# Surrogate-model predictions (not first-principles results)

Crystal & Symmetry & System & Theory & Remark & Result \\
\hline
S4 Sr1 Tl1 V1 & #11 & S(i), at the chemical potential limit most favorable to the defect & ML-r2SCAN with HSE06 band edges & further charges may be stable & E_form (EF at midgap) 0.76 eV \\
Si64 Zr1 & #215 & - & ML-r2SCAN & - & hole effective mass 0.47 m₀ \\
Ca1 Y1 & #129 & - & ML-r2SCAN & - & formation energy from the elements 0.08 eV per atom \\
amorphous Sb28S13Ta16Se43 & - & - & ML-r2SCAN+D3 & a learned potential made the glass & energy of formation per atom -0.44 eV per atom \\
Ir1 Ni1 V6 & #200 & - & ML-r2SCAN & - & shear modulus G 114 GPa \\
MgAu(110) contact to cubic ZnS(110), coincidence cell 2 & - & - & ML-r2SCAN+rVV10 with HSE06 band edges & this method failed a lab check & n-type barrier height 1.42 eV \\
amorphous SiO2/HfO2 with an oxide layer of 50% Ga and 50% Y & - & - & ML-r2SCAN & a learned potential made the glass; this method failed a lab check; the HfO2 is largely crystalline & ΔVt -0.173 V \\
crystalline Ti3Hf–amorphous HfO2 interface & - & - & ML-r2SCAN & a learned potential made the glass & unrelaxed interfacial separation energy per unit area 4.38 J m-2 \\